Estimates, from a fitted model

For each compound: ML-estimated band gap [eV]; ML-estimated formation enthalpy [eV per atom]; ML-estimated Debye θ [K]
AlN$_{0.0152}$P$_{0.9848}$: 2.39, -0.80, 530
Sr3Sc2Cu2Se2O5 (I4/mmm): 2.83, -2.68, 330
SnCd$_2$S$_3$F$_2$: 2.51, -1.28, 230
rhombohedral PtMgO$_3$ (R-3): 2.32, -1.64, 460
As$_2$S$_2$O$_3$: 2.91, -0.87, 220
CrSb$_2$Se$_4$Br: 0.87, -0.45, 180
Cu$_2$ZnSn$_{0.63}$Si$_{0.37}$Se$_4$: 1.28, -0.49, 250
Bi$_3$Cu$_{11}$Ba$_2$P$_6$S$_{24}$: 1.83, -0.57, 260
Fe$_2$S$_3$O$_8$: 3.24, -1.42, 360
Si$_{0.0414}$Al$_{0.0046}$Ge$_{0.945}$Sn$_{0.009}$: 0.72, -0.01, 360
Ti$_3$CaTe$_4$: 0.31, -1.01, 250
ZnS$_{0.8}$Se$_{0.2}$O$_4$: 5.75, -1.61, 420
Sn$_{0.2}$Ge$_{0.8}$O$_2$: 4.28, -1.96, 660
HgFeTe$_2$: 0.39, -0.15, 150
Ba1.19Sr0.81ZnWO6: 3.58, -2.72, 350
Ba$_{0.98}$Sr$_{0.02}$In$_2$P$_4$O$_{14}$: 4.18, -2.57, 420